Estimates, from a fitted model

# ML-estimated lattice constant a [Angstrom]; ML-estimated thermal conductivity [W m⁻¹ K⁻¹]
Ba₃O₉Sb₂Y (#194) | 6.5, 2.0
Tm₂Cd₀.₉Ba₀.₁S₄ (#227) | 11.7, 2.4
Ni₀.₈₅Fe₀.₁₅ (#225) | 4.22, 110
GeWN2 (P63/mmc) | 3.28, 30
Zr3As3O (Fd-3m) | 9.1, 2.5
Cs₂CdGeS₄ (#121) | 8.4, 0.8
GdS₂ (#129) | 4.39, 2.3
SmZn2Bi2 (P-3m1) | 4.57, 2.7
Ta₀.₇₃₂₈Ti₀.₁₈₃₂B₂ (#191) | 3.16, 64
SrIn₂ZnO₅ (#127) | 7.2, 2.8
LaCu2.4Mg0.6Ru4O12 (Im-3) | 7.5, 4.1
SrMn₁.₉Cr₀.₁BiO₆ (#99) | 4.23, 1.9
Sc₀.₇₉Nb₀.₂₁Fe₂ (#194) | 5.22, 14
CuCr₀.₈₂Fe₁.₁₈O₄ (#227) | 7.8, 5.8
CrCuPd₆ (#221) | 3.95, 32
Ti₃P₄ (#220) | 8.1, 5.8
AgHfCrF₆ (#163) | 6.02, 1.3
Mn₂GaCuO₆ (#167) | 6.01, 3.9
NaMg₄B₃As₆ (#229) | 8.1, 3.2
La3Sb4Ni3 (I-43d) | 8.5, 3.7
K₂PbF₆ (#136) | 6.5, 1.7
ScCo4Sn (P6/mmm) | 5.77, 13
Co₂CuO₂ (#139) | 3.28, 9
Si0.95Ge0.05O2 (Pa-3) | 6.8, 6.4